Surrogate-model predictions

Within ML-predicted r²SCAN+rVV10, C2/m Nb2Se(100) on P63/mmc Lu(0001) is found to have a work of separation of 2.63 J/m². cubic ZnSe(100) covered by orthorhombic SrSnO₃(101) was studied in ML-predicted r²SCAN+rVV10, where its work of separation equals 1.1 J/m². Within ML-predicted r²SCAN+rVV10, tetragonal FeNi(001) covered by cubic VN(100) is found to have a work of separation of 3.69 J/m². Within ML-predicted r²SCAN+rVV10, cubic YB₆(110) covered by cubic LaNi₂(110) is found to have a work of separation of 3.57 J/m². Within ML-predicted r²SCAN+rVV10, Pm-3n Cr3Si(110) on I41/amd Sn(100) is found to have a work of separation of 3.28 J/m². Within ML-predicted r²SCAN+rVV10, tetragonal GeO₂(110) covered by monoclinic Li₃TaO₄(001) is found to have a work of separation of 1.43 J/m². Within ML-predicted r²SCAN+rVV10, rhombohedral Ba₂NF(011̄2) covered by cubic ScAl₃(110) (remark: this method failed a lab check: work of separation) is found to have a work of separation of 0.51 J/m². Within ML-predicted r²SCAN+rVV10, hexagonal AlN(101̄0) covered by orthorhombic CoB(001) (remark: this method failed a lab check: work of separation) is found to have a work of separation of 3.36 J/m². orthorhombic SrSn(001) covered by orthorhombic RuB₂(100) was studied in ML-predicted r²SCAN+rVV10, where its work of separation equals 1.75 J/m². Within ML-predicted r²SCAN+rVV10, TiO₂(100) (P4₂/mnm) covered by orthorhombic GeS(100) is found to have a work of separation of 0.32 J/m². Within ML-predicted r²SCAN+rVV10, zircon-type ZrSiO₄(110) covered by B2 HoRh(110) (remark: this method failed a lab check: work of separation) is found to have a work of separation of 1.47 J/m². WC-type ZrTe(101̄1) covered by orthorhombic Pd₃S(111) was studied in ML-predicted r²SCAN+rVV10, where its work of separation equals 3.02 J/m². Within ML-predicted r²SCAN+rVV10, tetragonal ThOSe(001) covered by TiSi₂(010) (Cmcm) (remark: this method failed a lab check: work of separation) is found to have a work of separation of 1.02 J/m². Within ML-predicted r²SCAN+rVV10, I4/mmm ZrAl3(101) on I4/mmm WSi2(001) is found to have a work of separation of 3.19 J/m². Within ML-predicted r²SCAN+rVV10, cubic Ca(110) covered by γ′-Cu₃Al(001) is found to have a work of separation of 1.94 J/m². fcc Ag(111) covered by trigonal TiSe₂(0001) was studied in ML-predicted r²SCAN+rVV10, where its work of separation equals 1.05 J/m².